Machine-learning estimates, not calculations

[ML-predicted r2SCAN+rVV10] orthorhombic Mo2C(010)/tetragonal Mo5Si3(101) stack: work of separation per unit area = 5.04 J m-2
[ML-predicted r2SCAN+rVV10] perovskite YScO3(100)/tetragonal SmSF(001) stack: work of separation per unit area = 1.04 J m-2
[ML-predicted r2SCAN+rVV10] film of CuZn(110) on V-terminated V2AlC(0001) (remark: this method has passed no lab check, and failed one on pairs that react): interface separation energy = 4.09 J m-2
[ML-predicted r2SCAN+rVV10] film of Mg(0001) on corundum-type In2O3(11−20) (remark: this method failed a lab check: a work of adhesion's change between two substrates): interface separation energy = 2.15 J m-2
[ML-predicted r2SCAN+rVV10] rhombohedral Sr2NBr(10-14)/chalcopyrite AgGaTe2(110) stack: work of separation per unit area = 0.68 J m-2
[ML-predicted r2SCAN+rVV10] film of Ni(111) on Zr-terminated ZrB2(0001) (remark: this method has passed no lab check, and failed one on pairs that react): interface separation energy = 5.05 J m-2
[ML-predicted r2SCAN+rVV10] film of Fe(110) on KCl(001) (remark: this method failed a lab check: a work of adhesion's change between two substrates): interface separation energy = 0.44 J m-2
[ML-predicted r2SCAN+rVV10] cubic LaRh2(100)/orthorhombic PtGe(001) stack: work of separation per unit area = 3.03 J m-2
[ML-predicted r2SCAN+rVV10] monoclinic TaAs2(20-1)/NiAs-type RhTe(10-10) stack: work of separation per unit area = 0.96 J m-2
[ML-predicted r2SCAN+rVV10] perovskite GdGaO3(001)/monoclinic LaTaO4(100) stack: work of separation per unit area = 1.83 J m-2
[ML-predicted r2SCAN+rVV10] P-4m2 CdZnTe2(001) [zincblende (100)] on P42/mnm MgH2(110): work of separation per unit area = 0.57 J m-2
[ML-predicted r2SCAN+rVV10] cubic Rb2SnCl6(100)/SiO2(100) [I-42d] stack: work of separation per unit area = 1.1 J m-2
[ML-predicted r2SCAN+rVV10] antiperovskite Ti3AlN(111)/tetragonal TiAlN2(001) [rock salt (100)] stack: work of separation per unit area = 2.97 J m-2
[ML-predicted r2SCAN+rVV10] tetragonal MnIr(112)/hexagonal K3Sb(0001) stack (remark: this method failed a lab check: work of separation): work of separation per unit area = 1.27 J m-2
[ML-predicted r2SCAN+rVV10] R-3m Y2C(0001) on P63mc CdSe(10-10) (remark: this method failed a lab check: work of separation): work of separation per unit area = 1.79 J m-2
[ML-predicted r2SCAN+rVV10] Fm-3m Pt(111) on P4/mbm V3B2(110): work of separation per unit area = 6.17 J m-2
[ML-predicted r2SCAN+rVV10] anti-ThCr2Si2-type Gd2BiO2(001)/rock-salt KI(100) stack (remark: this method failed a lab check: work of separation): work of separation per unit area = 0.55 J m-2
[ML-predicted r2SCAN+rVV10] tetragonal Zr2Ni(110)/rhombohedral YOF(0001) stack (remark: this method failed a lab check: work of separation): work of separation per unit area = 0.96 J m-2
[ML-predicted r2SCAN+rVV10] Ir(001) on BeO(10−10) (wurtzite structure) (remark: this method failed a lab check: a work of adhesion's change between two substrates): interface separation energy = 1.01 J m-2
[ML-predicted r2SCAN+rVV10] bcc V(110)/monoclinic BiO2(11-1) stack (remark: this method failed a lab check: work of separation): work of separation per unit area = 5.71 J m-2
[ML-predicted r2SCAN+rVV10] tetragonal Ta2Ni(101)/orthorhombic PtGe2(010) stack: work of separation per unit area = 4.01 J m-2
[ML-predicted r2SCAN+rVV10] P4mm PbTiO3(100) on Pa-3 RuS2(100): work of separation per unit area = 1.06 J m-2
[ML-predicted r2SCAN+rVV10] P63/mmc Hf(0001) on P42/mnm RuO2(100): work of separation per unit area = 6.44 J m-2
[ML-predicted r2SCAN+rVV10] hexagonal TaSi2(10-11)/tetragonal CuAu(110) stack: work of separation per unit area = 2.96 J m-2
[ML-predicted r2SCAN+rVV10] hexagonal Co(0001)/orthorhombic Ca2Sn(100) stack (remark: this method failed a lab check: work of separation): work of separation per unit area = 1.57 J m-2
[ML-predicted r2SCAN+rVV10] ε-GaSe(0001)/cubic CsHgF3(100) stack: work of separation per unit area = 0.41 J m-2
[ML-predicted r2SCAN+rVV10] tetragonal La2O2Te(101)/orthorhombic BaCl2(001) stack: work of separation per unit area = 0.5 J m-2
[ML-predicted r2SCAN+rVV10] hexagonal Pd2Ge(11-21)/fcc Al(111) stack: work of separation per unit area = 2.67 J m-2
[ML-predicted r2SCAN+rVV10] rhombohedral Bi3Se4(0001)/anti-ThCr2Si2-type Gd2BiO2(103) stack: work of separation per unit area = 0.91 J m-2
[ML-predicted r2SCAN+rVV10] fcc Cu(110)/trigonal Ni2In3(10-10) stack: work of separation per unit area = 2.99 J m-2
[ML-predicted r2SCAN+rVV10] cubic SrPd2(110)/double perovskite Ca3WO6(010) stack (remark: this method failed a lab check: work of separation): work of separation per unit area = 1.91 J m-2
[ML-predicted r2SCAN+rVV10] orthorhombic SrHfO3(010)/trigonal PtS2(0001) stack: work of separation per unit area = 0.59 J m-2